Surrogate-model predictions

Within surrogate HSE06, substitutional Ba on the Zn site as a nearest neighbour of Sn occupying one Zn site in wurtzite ZnO (P63mc) is found to have a binding energy of the pair in charge state +1 of -0.04 eV.